Machine-learning estimates, not calculations

When substitutional Ag on the Hf sublattice paired with Zr replacing a Hf atom in monoclinic HfO2 is calculated with surrogate HSE06, the binding energy associated with Ag_Hf(0) + Zr_Hf(0) → Ag_Hf–Zr_Hf(0) is 0.04 eV.

We ran ML-HSE06 on a Cu atom occupying a Sc site paired with a Se atom occupying an O site in C-type Sc2O3 and found that its binding energy (Fermi level at the conduction band's bottom) is 1.2 eV.

When the first-neighbour pair formed by Sb substituting for La and Zr on the La sublattice in hexagonal La2O3 in P-3m1 is calculated with surrogate HSE06, the energy lowering upon pairing, Sb_La(+2) + Zr_La(+1) → Sb_La–Zr_La(+3) is 0.25 eV.

We ran surrogate HSE06 on Ta(i) with charge +3 in InGaZnO4 in P2/m (ordered crystalline) and found that its migration energy is 1.16 eV.

We ran ML-predicted HSE06 on a nearest-neighbor pair of substitutional Re on the Ga sublattice and In substituting for Ga in wurtzite GaN and found that its binding energy (positive if they attract) (between neutral defects) is 0.09 eV.

When a complex of N at an interstitial site and substitutional Cl on the C site at nearest-neighbour separation in 4H-SiC is calculated with ML-estimated HSE06, the neutral-state association energy is 2.24 eV.

We ran ML-predicted HSE06 on a complex of one Na atom in an interstitial position and an extra Ni atom between lattice sites at nearest-neighbour separation in wurtzite AlN in P63mc and found that its binding energy for E_F pinned at the valence band's top is -0.97 eV.

We ran ML-HSE06 on a nearest-neighbor pair of a Mn atom occupying a Zr site and Cd on the Hf site in HfZrO4 in Pc (an ordered alloy) (remark: shallow levels aren't counted) and found that its ε(+2/+1) − E_V is 0.5 eV.

We ran ML-HSE06 on the Mg_Al substitutional defect as a nearest neighbour of one C atom in place of a host Al atom in theta-Al2O3 and found that its complex binding energy for total charge -2 is -0.11 eV.

We ran estimated HSE06 on Zr substituting for Hf immediately neighbouring P at a site normally held by Si in hafnon, HfSiO4 and found that its fixed-charge binding energy for P_Si(-3) + Zr_Hf(0) → P_Si–Zr_Hf(-3) is 0.53 eV.

When a Lu_Zn substitution paired with Mg at a Zn site in zinc-blende ZnS in F-43m is calculated with surrogate HSE06, the binding energy (positive if they attract) (between neutral defects) is 0.07 eV.

We ran ML-predicted HSE06 on Cr_i^0 in GeO2 (α-quartz) and found that its activation energy for migration is 0.97 eV.

We ran ML-predicted HSE06 on migration of interstitial W in InP in F-43m (zinc-blende, charge +6) and found that its kinetic barrier to long-range diffusion is 2.66 eV.

When the interstitial Sb atom, q = +5 in LiTaO3 in R3c (rhombohedral) is calculated with surrogate r2SCAN, the long-range migration barrier is 3.36 eV.

We ran ML-predicted HSE06 on the nearest-neighbour configuration of a vacant Y site and In substituting for Y in bixbyite Y2O3 (remark: shallow levels aren't counted) and found that its ε(+1/0) referenced to the valence band edge is 1.01 eV.

We ran surrogate HSE06 on a nearest-neighbor pair of tin at a zirconium site and aluminum replacing a zirconium atom in monoclinic ZrO2 (remark: shallow levels aren't counted) and found that its transition level above valence band (0/-1) is 0.93 eV.

We ran estimated HSE06 on a complex of a single Cl interstitial and substitutional Nb on the Ti site at nearest-neighbour separation in rutile TiO2 (remark: shallow levels aren't counted) and found that its transition level above valence band (+2/+1) is 2.04 eV.

We ran ML-predicted r2SCAN on migration of interstitial Zr in CdTe in F-43m (zinc-blende, charge 0) and found that its diffusion barrier is 1.01 eV.

We ran surrogate HSE06 on a nearest-neighbor pair of Nb in place of one Si atom and Ge on the Si site in beta-Si3N4 in P63/m (remark: shallow levels aren't counted) and found that its ε(-2/-3) − E_V is 5.32 eV.

We ran ML-predicted HSE06 on Be on the La site next to F at an O site in rhombohedral perovskite LaAlO3 (remark: shallow levels aren't counted) and found that its 0/-2 level relative to the VBM is 5.02 eV.

We ran ML-predicted HSE06 on an extra, interstitial Cu atom beside a Cr interstitial in wurtzite ZnO (remark: shallow levels aren't counted) and found that its +2/+1 thermodynamic level (from VBM) is 1.82 eV.

We ran ML-estimated HSE06 on a single Cl interstitial directly beside the Ag_Si substitutional defect in silicon and found that its binding energy for all-neutral constituents is 1.56 eV.

When Be substituting for Ga immediately neighbouring substitutional Mo on the Ga site in beta-Ga2O3 is calculated with surrogate HSE06, the pair binding energy at total charge -1 is 0.09 eV.

When As on Ga's site next to a vacancy of Ga in zinc-blende GaAs in F-43m is calculated with ML-predicted HSE06, the complex binding energy with E_F at the valence band's top is 0.72 eV.